Estimated by a model fitted to DFT

Compound; Space group; Case; Functional; Remark; (-3/-4) transition level above the valence band [eV]
monoclinic HfO2; P21/c; Be on Hf's site next to Si on Hf's site; surrogate HSE06 hybrid DFT; shallow levels aren't counted; 5.43